Estimates for ideal, clean interfaces

| crystal | functional | remark | separation work [J m-2] |
|---|---|---|---|
| R-3m Bi(01-12) on R-3m KNdTe2(10-14) | ML-r2SCAN+rVV10 | this method failed a lab check: work of separation | 0.47 |
| barium zirconate (100) deposited on magnesium silicon arsenide (101) | ML-r2SCAN+rVV10 | - | 1.02 |
| Pt3Ge(211) deposited on hexagonal cobalt(10-10) | ML-r2SCAN+rVV10 | - | 3.51 |
| ruthenium ditelluride (100) deposited on potassium chloride (110) | ML-r2SCAN+rVV10 | - | 0.23 |
| titanium hydride (112) deposited on Pd3B(001) | ML-r2SCAN+rVV10 | - | 2.88 |
| copper scandium oxide (10-10) deposited on indium nitride (11-20) | ML-r2SCAN+rVV10 | - | 0.85 |
| barium calcium tungstate (112) deposited on VFeSb(110) | ML-r2SCAN+rVV10 | - | 2 |
| aluminum(100) deposited on TmAu(110) | ML-r2SCAN+rVV10 | - | 2.25 |
| Fd-3m ZrW2(111) on I4/mcm Zr2Ni(110) | ML-r2SCAN+rVV10 | - | 5.72 |
| Fm-3m ScSe(100) on Pm-3m HfIr3(110) | ML-r2SCAN+rVV10 | - | 3.62 |
| Co2MnSi(111) deposited on Co2FeAl(111) | ML-r2SCAN+rVV10 | - | 6.24 |
| BaCu2O2(001) deposited on neodymium oxyselenide (01-11) | ML-r2SCAN+rVV10 | - | 1.12 |